{"compound": "Hf7As7O12H10 (001) surface", "space_group": "P-4m2, No. 115", "method": "ML-r2SCAN+rVV10", "surface energy [J/m2]": 0.5}
{"compound": "TaNbW2", "space_group": "P4/mmm", "system": "(113) surface", "method": "ML-DFT (r2SCAN)", "surface energy [J/m2]": 3.3}